# Predictions of a model fitted to DFT for known or invented materials (not first-principles results)

With ML-r2SCAN+rVV10, we obtain for 57.1SiO₂·25.7P₂O₅·17.1La₂O₃ glass (remark: a learned potential made the glass) a Young modulus of 58 GPa.
Calculations on amorphous Sn53Ga26Ti21 oxide with ML-r2SCAN+rVV10 (remark: a learned potential made the glass) yield a Young modulus of 128 GPa.
With ML-r2SCAN+rVV10, we obtain for Ga₂₅Ge₂₉Sb₉Se₃₇ glass (remark: a learned potential made the glass) a Young modulus of 46.2 GPa.
With ML-r2SCAN+rVV10, we obtain for amorphous Si25Sb10S65 (remark: a learned potential made the glass) a Young modulus of 13.1 GPa.